Output of a DFT surrogate for real and hypothetical materials (not calculations)

Within ML-r2SCAN, SrSc2Ti2O8 (space group P1) is found to have a widest phonon gap of 6 cm-1.
Within ML-r2SCAN, Y3O3(AsO4) (space group No. 160) is found to have a widest phonon gap of 144 cm-1.
Within ML-r²SCAN+rVV10, BaCa2N2 (space group No. 164) is found to have a widest phonon gap of 0 cm-1.
Within ML-r²SCAN+rVV10, C7H5FO3 (space group No. 14) is found to have a widest phonon gap of 1300 cm-1.
B10H10Br4MnGe2 (space group No. 15) was studied in ML-r²SCAN+rVV10, where its widest phonon gap equals 1528 cm-1.
ScIn2Ni4PdRh2 (space group No. 216) was studied in ML-r2SCAN, where its widest phonon gap equals 7 cm-1.
RaLu2O4 (space group No. 227) was studied in ML-r2SCAN, where its widest phonon gap equals 38 cm-1.
Within ML-r2SCAN, La3LuAg12S12 (space group No. 8) is found to have a widest phonon gap of 23 cm-1.
Within ML-r2SCAN, BeP2O6 (beryllium metaphosphate) (space group No. 15) is found to have a widest phonon gap of 67 cm-1.
HfTeS4 (space group No. 12) was studied in ML-r²SCAN+rVV10, where its widest phonon gap equals 5 cm-1.
Within ML-r2SCAN, Zr12CN5 (space group No. 82) is found to have a widest phonon gap of 155 cm-1.
LaY3Se6 (space group No. 162) was studied in ML-r2SCAN, where its widest phonon gap equals 2 cm-1.
Within ML-r²SCAN+U, orthorhombic perovskite scandium chromite is found to have a widest phonon gap of 22 cm-1.
BaSr3Gd2Bi2O12 (space group P-1) was studied in ML-r2SCAN, where its widest phonon gap equals 46 cm-1.
Ni2RhTaO6 (space group No. 146) was studied in ML-r²SCAN+U, where its widest phonon gap equals 71 cm-1.
Within ML-r2SCAN, Bi2MgRuO6 (space group No. 14) is found to have a widest phonon gap of 13 cm-1.
Within ML-r2SCAN, Cs2Ag2GeO4 (space group Fddd) is found to have a widest phonon gap of 203 cm-1.
Within ML-r²SCAN+rVV10, LiRhZnGeTe4 (space group No. 82) is found to have a widest phonon gap of 66 cm-1.
Ni3B7O13I (space group No. 161) was studied in ML-r²SCAN+U, where its widest phonon gap equals 48 cm-1.
Ag2Al2TeS3 (space group No. 5) was studied in ML-r²SCAN+rVV10, where its widest phonon gap equals 49 cm-1.
Within ML-r2SCAN, Cr2TeO5 (space group No. 18) is found to have a widest phonon gap of 29 cm-1.
La3Bi2H2C2O13 (space group No. 1) was studied in ML-r2SCAN, where its widest phonon gap equals 2080 cm-1.
Within ML-r2SCAN, BaLaAl3S7 (space group No. 224) is found to have a widest phonon gap of 56 cm-1.
Rb2BeBr4 (space group No. 62) was studied in ML-r2SCAN, where its widest phonon gap equals 271 cm-1.
Within ML-r2SCAN, SrTiF6 (strontium hexafluorotitanate) (space group No. 5) is found to have a widest phonon gap of 76 cm-1.
GaAl2P3 (space group No. 36) was studied in ML-r2SCAN, where its widest phonon gap equals 17 cm-1.
Cu2CdGeTe2S2 (space group No. 5) was studied in ML-r2SCAN, where its widest phonon gap equals 49 cm-1.
Ca3AlCNCl2 (space group No. 62) was studied in ML-r2SCAN, where its widest phonon gap equals 63 cm-1.
Within ML-r²SCAN+rVV10, Au2SnSe3 (space group Cc) is found to have a widest phonon gap of 29 cm-1.
HgZnSi2As3P (space group No. 7) was studied in ML-r2SCAN, where its widest phonon gap equals 61 cm-1.
Within ML-r²SCAN+U, TiV2Cl6 (space group No. 162) is found to have a widest phonon gap of 10 cm-1.
Na2InBO4 (space group No. 82) was studied in ML-r2SCAN, where its widest phonon gap equals 157 cm-1.